Estimated by a model fitted to DFT

{"compound": "YB₁₂ (111) on CdTe (111)B", "method": "ML-predicted r²SCAN+rVV10", "remark": "this method failed a lab check: work of separation", "work of separation [J/m²]": 0.84}
{"compound": "TiSi₂ (021) [Cmcm] on Pa (101)", "method": "ML-predicted r²SCAN+rVV10", "work of separation [J/m²]": 3.42}
{"compound": "Cu₂SiS₃ (010) on LaOF (100)", "method": "ML-predicted r²SCAN+rVV10", "work of separation [J/m²]": 0.63}
{"compound": "Mo (111) on ScGe (001)", "method": "ML-predicted r²SCAN+rVV10", "work of separation [J/m²]": 3.43}
{"compound": "FeRh (111) on Ti₆O (0001)", "method": "ML-predicted r²SCAN+rVV10", "work of separation [J/m²]": 4.33}
{"compound": "TmAu (110) on Na₂HgO₂ (001)", "method": "ML-predicted r²SCAN+rVV10", "remark": "this method failed a lab check: work of separation", "work of separation [J/m²]": 1.26}
{"compound": "Fm-3m ScB12(110) on Fd-3m LuIr2(110)", "method": "ML-predicted r²SCAN+rVV10", "work of separation [J/m²]": 5.21}
{"compound": "P63/mmc Tb(10-10) on Fm-3m Al(111)", "method": "ML-predicted r²SCAN+rVV10", "work of separation [J/m²]": 2.52}
{"compound": "Cu₆Sn₅ (001) on ZnAl₂Se₄ (100)", "method": "ML-predicted r²SCAN+rVV10", "remark": "this method failed a lab check: work of separation", "work of separation [J/m²]": 0.46}
{"compound": "B₆As (101̄1) on cubic C (110)", "method": "ML-predicted r²SCAN+rVV10", "work of separation [J/m²]": 3.54}
{"compound": "Ta₂Se (001) on SnO₂ (110)", "method": "ML-predicted r²SCAN+rVV10", "remark": "this method failed a lab check: work of separation", "work of separation [J/m²]": 0.64}
{"compound": "I4/mcm TlInTe2(211) on I-42d AgAlSe2(101)", "method": "ML-predicted r²SCAN+rVV10", "work of separation [J/m²]": 0.58}
{"compound": "Ru (101̄1) on DyH₂ (111)", "method": "ML-predicted r²SCAN+rVV10", "work of separation [J/m²]": 3.19}
{"compound": "Hf₅Si₃ (0001) on Sn (101)", "method": "ML-predicted r²SCAN+rVV10", "work of separation [J/m²]": 2.73}
{"compound": "GdScO₃ (100) on ZnGeP₂ (110)", "method": "ML-predicted r²SCAN+rVV10", "work of separation [J/m²]": 1.28}
{"compound": "Ta (110) on Ni₃C (112̄3)", "method": "ML-predicted r²SCAN+rVV10", "work of separation [J/m²]": 5.43}
{"compound": "Fm-3m Co2MnGe(111) on P63/mmc InSe(0001)", "method": "ML-predicted r²SCAN+rVV10", "remark": "this method failed a lab check: work of separation", "work of separation [J/m²]": 1.34}
{"compound": "P6/mmm SrPd5(0001) on Fm-3m Ca(111)", "method": "ML-predicted r²SCAN+rVV10", "work of separation [J/m²]": 3.47}
{"compound": "RbAgO (101) on SrSb₂O₆ (101̄1)", "method": "ML-predicted r²SCAN+rVV10", "work of separation [J/m²]": 0.75}
{"compound": "InN (112̄0) on SiSe₂ (110)", "method": "ML-predicted r²SCAN+rVV10", "work of separation [J/m²]": 0.33}
{"compound": "I4/mcm Zr2Si(001) on Fm-3m Ir(111)", "method": "ML-predicted r²SCAN+rVV10", "work of separation [J/m²]": 5.5}
{"compound": "Pt (111) on V₆Si₅ (110)", "method": "ML-predicted r²SCAN+rVV10", "work of separation [J/m²]": 4.83}
{"compound": "IrSi (011) on PtTe₂ (0001)", "method": "ML-predicted r²SCAN+rVV10", "work of separation [J/m²]": 1.02}
{"compound": "Cmc21 WP2(010) on Pmmn Ag3Sn(001)", "method": "ML-predicted r²SCAN+rVV10", "work of separation [J/m²]": 1.3}